Surrogate-model predictions

crystal & functional & remark & W$_{sep}$ [J m⁻²] \\
\hline
Pd$_7$Se$_4$(110) (P2$_1$2$_1$2)/CaZnF$_4$(101) (I4$_1$/a) interface & estimated r²SCAN+rVV10 & this method failed a lab check: work of separation & 0.7 \\
NbGe$_2$(0001) (P6$_2$22)/Cu$_2$HgSiTe$_4$(001) (I$\bar{4}$2m) interface & estimated r²SCAN+rVV10 & this method failed a lab check: work of separation & 1.3 \\
ZrSi$_2$(001) (Cmcm)/ZrO$_2$(111) (Fm$\bar{3}$m) interface & estimated r²SCAN+rVV10 & this method failed a lab check: work of separation & 1.2 \\
P4/mmm MnIr(101) on Fm-3m Ag(111) & estimated r²SCAN+rVV10 & - & 2.7 \\